Machine-learning estimates, not calculations

Crystal; Symmetry; Case; Method; Association energy for neutral defects (energy cost of separating the pair) [eV]
monoclinic HfO2; P21/c, No. 14; defect pair of Mg incorporated on the Hf sublattice and Mn incorporated on the Hf sublattice (Mg_Hf–Mn_Hf); ML-estimated HSE06; 0.74